These calculated values have been blurred a little, so none is exact

Task: estimate the approximate hybrid DFT (HSE06) result for a complex of an O self-interstitial and an O self-interstitial (O_i–O_i) in ZrHfO4 in Pc (ordered alloy phase) (remark: the host may rearrange around O_i–O_i(+4); O_i–O_i(+4) may not be converged).
Answer: transition level above valence band (+4/+2) 1.31 eV

Q: What does approximate DFT (r2SCAN) give for He diffusing interstitially in In2O3 in Ia-3 (bixbyite, neutral)?
A: The migration barrier (in all three dimensions) is 1.29 eV.

Q: What does approximate hybrid DFT (HSE06) give for a complex of Hf at the Al position and Y at the Al position (Hf_Al–Y_Al) in corundum (Al2O3)?
A: The transition level above valence band (0/-1) is 7.58 eV.

Q: What does approximate hybrid DFT (HSE06) give for Sc on Hf's site next to Ta on Hf's site in monoclinic HfO2 in P21/c?
A: The binding energy (positive if they attract) (Sc_Hf(-1) + Ta_Hf(+1) → Sc_Hf–Ta_Hf(0)) is 0.53 eV.